Ti2SrO6 (#62) | ML-r2SCAN | largest phonon frequency in the Brillouin zone 996 cm-1
Ba2Sc2O5 (Pbam) | ML-r2SCAN | largest phonon frequency in the Brillouin zone 736 cm-1
Cu2Rb3KBr12Cl2 (#139) | ML-r2SCAN+rVV10 | largest phonon frequency in the Brillouin zone 313 cm-1
Ga3LaCaTe7 (#4) | ML-r2SCAN | largest phonon frequency in the Brillouin zone 243 cm-1
HgRhSc4 (#216) | ML-r2SCAN | largest phonon frequency in the Brillouin zone 260 cm-1
MnCoSc2 (P4/mmm) | ML-r2SCAN | largest phonon frequency in the Brillouin zone 274 cm-1
Mn2Zn6InFe3 (P21/m) | ML-r2SCAN | largest phonon frequency in the Brillouin zone 276 cm-1
Ir7Al2Sr7Ra7O45 (#2) | ML-r2SCAN | largest phonon frequency in the Brillouin zone 840 cm-1
Pb6O (P-31m) | ML-r2SCAN | largest phonon frequency in the Brillouin zone 326 cm-1
In3ScN4 (#8) | ML-r2SCAN | largest phonon frequency in the Brillouin zone 662 cm-1
SnBeF6 (#148) | ML-r2SCAN+U | largest phonon frequency in the Brillouin zone 907 cm-1
AgGaTlMgF8 (#14) | ML-r2SCAN | largest phonon frequency in the Brillouin zone 571 cm-1
ScLaSe3 (#11) | ML-r2SCAN+rVV10 | largest phonon frequency in the Brillouin zone 305 cm-1
CuZnAl4Hf3 (#160) | ML-r2SCAN | largest phonon frequency in the Brillouin zone 394 cm-1
BiInBr6 (#5) | ML-r2SCAN+U+rVV10 | largest phonon frequency in the Brillouin zone 209 cm-1
FrYSe2 (R-3m) | ML-r2SCAN | largest phonon frequency in the Brillouin zone 221 cm-1